Surrogate-model predictions

{"formula": "cubic GaP", "case": "Zn substituting for Ga next to substitutional Sn on the Ga site", "xc": "surrogate HSE06", "binding energy for all-neutral constituents [eV]": 2.6}
{"formula": "hexagonal La2O3", "case": "C_La-Y_La complex", "xc": "ML-predicted HSE06", "binding energy (positive if they attract) (C_La(+1) + Y_La(0) → C_La–Y_La(+1)) [eV]": 0.38}
{"formula": "zinc-blende GaAs", "case": "C replacing an As atom paired with Ge substituting for Ga", "xc": "ML-predicted HSE06", "binding energy of the 0 complex [eV]": 0.34}
{"formula": "α-Al2O3", "sg": "R-3c", "case": "S on O's site next to a vacancy of Al", "xc": "estimated HSE06", "binding energy for E_F pinned at the valence band's top [eV]": 5.75}
{"formula": "wurtzite GaN", "case": "Li in place of one Ga atom next to a Ga_i interstitial", "xc": "estimated HSE06", "binding energy when E_F lies at the conduction band's bottom [eV]": 3.19}
{"formula": "β-Ga2O3", "sg": "C2/m", "case": "nearest-neighbor pair of substitutional molybdenum on the gallium sublattice and a hafnium atom occupying a gallium site", "xc": "ML-predicted HSE06", "E_B (neutral) [eV]": 0.07}
{"formula": "tetragonal SrTiO3", "sg": "I4/mcm", "case": "N_i-O_i complex", "xc": "estimated HSE06", "binding energy (positive if they attract) (N_i(0) + O_i(0) → N_i–O_i(0)) [eV]": 0.22}
{"formula": "α-quartz SiO2", "case": "complex of Ga substituting for Si and a N_i interstitial", "xc": "estimated HSE06", "neutral-state association energy [eV]": 3.05}
{"formula": "4H-SiC", "case": "Si at a C site beside a Mg atom occupying a Si site", "xc": "surrogate HSE06", "energy released by the reaction Mg_Si(-2) + Si_C(0) → Mg_Si–Si_C(-2) [eV]": -0.3}
{"formula": "In0.5Ga0.5As, with In and Ga in alternate (001) planes (the real alloy is mostly random)", "case": "S on the As site next to a Mn atom at an interstitial site", "xc": "ML-HSE06", "binding energy (positive if they attract) (between neutral defects) [eV]": 0.17}
{"formula": "bixbyite Y2O3", "case": "single Lu atom replacing Y and a vacant O site on neighbouring sites", "xc": "ML-predicted HSE06", "binding energy (attraction positive) for Lu_Y(-1) + v_O(-1) → Lu_Y–v_O(-2) [eV]": 0.08}
{"formula": "polar orthorhombic HfO2", "case": "nearest-neighbor pair of substitutional In on the Hf sublattice and a Be_Hf substitution", "xc": "ML-predicted HSE06", "binding energy of the complex formed via Be_Hf(-2) + In_Hf(-1) → Be_Hf–In_Hf(-3) [eV]": -0.07}
{"formula": "β-Si3N4", "case": "N vacancy beside S at a N site", "xc": "surrogate HSE06", "binding energy (positive if they attract) (Fermi level at the conduction band's bottom) [eV]": 0.63}
{"formula": "CaF2", "sg": "Fm-3m", "case": "one Ti atom in place of a host Ca atom adjacent to O substituting for F", "xc": "surrogate HSE06", "stabilization energy of the pair in O_F(-1) + Ti_Ca(+1) → O_F–Ti_Ca(0) [eV]": 1.32}
{"formula": "bixbyite In2O3", "sg": "Ia-3", "case": "Al_In-P_O pair", "xc": "ML-HSE06", "binding energy of the neutral pair [eV]": 0.49}
{"formula": "ZnTe", "sg": "F4̄3m, no. 216", "case": "complex of a copper interstitial defect and a vanadium interstitial defect", "xc": "ML-HSE06", "pairing energy ((Cuᵢ-vanadiumᵢ)¹⁻ from Cuᵢ¹⁻ + vanadiumᵢ⁰, energy cost of separating the pair) [eV]": 0.55}